| formula | space group | case | functional | remark | result |
|---|---|---|---|---|---|
| WPdPt2 | P4/mmm | - | ML-r2SCAN meta-GGA | - | enthalpy of formation -0.20 eV atom⁻¹ |
| Nb2ReOs | Pnnm | - | ML-r2SCAN meta-GGA | - | estimated band gap 0.00 eV |
| Ge0.71Y0.29Ox glass | - | - | an ML model of a learned potential | - | volumetric mass density 4.05 g/cm^3 |
| P6_3/mmc nickel antimonide (10-11) on top of Fm-3m calcium selenide (100), fit 2 | - | - | ML-r2SCAN+rVV10 | this method failed a lab check | ideal work of separation (W_sep) 1.06 J m-2 |
| Rb4Mo14N21 | P-6 | - | ML-r2SCAN meta-GGA | - | enthalpy of formation -0.49 eV atom⁻¹ |
| Hf0.6La0.23Al0.17Ox glass | - | - | ML-r2SCAN+rVV10 | a learned potential made the glass | volumetric mass density 7.78 g/cm^3 |
| HfNbPt6 | P63/mmc | - | ML-r2SCAN meta-GGA | - | compression modulus 260 GPa |
| TiPdGe/cadmium selenide (0001) interface | - | - | ML-r2SCAN meta-GGA | - | interfacial energy γ 0.26 J m-2 |
| NaAlP | C2/m | (001) slab | ML-r2SCAN meta-GGA | - | IP 2.30 eV |
| Mg6Ta3Si2Ge | R3 | - | ML-r2SCAN meta-GGA | - | enthalpy of formation -0.11 eV atom⁻¹ |
| Sc2ON2H2 | P-3m1 | - | ML-HSE06 hybrid DFT | - | estimated band gap 3.95 eV |
| Nb4CuSi | P4/mcc | (101) slab | ML-RPBE | - | Ead of H using RPBE -0.85 eV |
| Pnma YCuS2(100) on top of Pn-3m cuprous oxide (110) | - | - | ML-r2SCAN+rVV10 | this method failed a lab check | ideal work of separation (W_sep) 1.21 J m-2 |
| Er6Al7Cu2Ag6Ge3 | P1 | - | ML-r2SCAN meta-GGA | - | enthalpy of formation -0.50 eV atom⁻¹ |
| fcc Cu | - | dilute Mg solute | ML-r2SCAN meta-GGA | - | enthalpy of solution from the pure element 0.07 eV |
| R-3m As(0001) on Pnma Ca2Si(100) | - | - | ML-r2SCAN+rVV10 with HSE06 band edges | this method failed a lab check | electron Schottky barrier 0.63 eV |
| Si0.90625Sn0.09375/Si0.75Ge0.25 heterojunction, (001) orientation, at the in-plane lattice constant of Ge | - | - | ML-HSE06 + SOC | this method failed a lab check | conduction band offset Ec(Si0.75Ge0.25) − Ec(Si0.90625Sn0.09375) -0.01 eV |
| Pt | Fm-3m | dilute Co solute | ML-r2SCAN meta-GGA | - | enthalpy of solution from the pure element -0.65 eV |
| tantalum silicon oxynitride glass (Ta0.59Si0.41O0.985N0.873) | - | - | ML-r2SCAN+rVV10 | a learned potential made the glass | Young's modulus 134 GPa |
| TbY3O6 | Pbcn | - | ML-r2SCAN, quasi-harmonic to first order | - | αV/3 at room temperature (r2SCAN) 6.7 ppm/°C |
| silicon zirconium oxynitride glass (Si0.82Zr0.18O1.714N0.19) | - | - | ML-r2SCAN+rVV10 | a learned potential made the glass | per-atom formation energy -2.84 eV atom⁻¹ |
| LiPaO3 | R-3 | - | ML-QSGW | - | estimated band gap 7.23 eV |
| Li7TaO6 | R3 | Mn_Li center | ML-r2SCAN with HSE06 band edges | further charges may be stable | ε(−/0) − Ev 5.27 eV |
| Er2MgSe4 | Fd-3m | Zr_Er center | ML-r2SCAN+rVV10 with HSE06 band edges | further charges may be stable; 4f levels left out | ε(0/+) − Ev 1.77 eV |